Estimates, from a fitted model

Columns: ML-estimated Debye temperature [K]; ML-estimated volume per atom [Å³]; ML-estimated bulk modulus [GPa]; ML-estimated thermal conductivity k [W/(m K)]
Ca3Ho2O12Si3, 552 12.59 130 3.79
Mg2RbS2, 313 24.2 39 7.7
CeAl8SiNi4, 485 14.98 120 20.9
LuGePd2, 237 17.05 130 9.9
ScPt3.25S0.75Au, 234 16.31 180 17.2
ZnGa5Co, 338 16.24 90 28.4
Fe0.9Co0.1, 440 11.85 160 61
SrAl0.5Ga0.5Ge, 281 25.0 51 11.9
MgSnAs, 241 24.3 47 14.1
LaPbSe2, 190 28.7 52 2.10
Be2SiIrS6, 392 17.25 78 4.81
Ce3Al2Ga4, 299 23.1 72 9.0
CeCrPd3, 221 17.36 120 5.8
CeN6, 297 14.49 40 3.54
Lu3SiAg3TeS7, 221 21.8 63 0.55
CaSrAg2As2 [P-3m1], 239 23.1 54 1.44